Estimates, from a fitted model

For each compound: ML-estimated E_g [electronvolts]; ML-estimated formation energy [eV/at.]
CaY2NiO5: 2.69 -3.1
YAgOSe: 2.22 -2.1
Cs2DyAg3Se4: 1.83 -1.1
LiMgVO3.2Se0.8: 2.30 -2.4
Co0.9Mg0.1SiO3: 3.86 -2.5
Hf0.98Cu0.02O2: 5.45 -3.9
K2Na3Pr3ZnTe8: 1.73 -1.3
RbBiP2Se6: 1.67 -0.46
Pb0.99V0.01F2 (No. 225): 5.27 -2.4
Cd0.11Ga0.89Sb0.8Se0.2: 0.85 -0.29
Pb0.94Pd0.06Te: 0.25 -0.36
CsLaSiS4: 4.03 -1.7
FPbS3: 2.15 -0.69
Ag2AuBr5: 1.22 -0.36
Co0.99Fe0.01V2O6 (C2/m): 1.33 -2.1
Rb2SeF6: 4.92 -2.3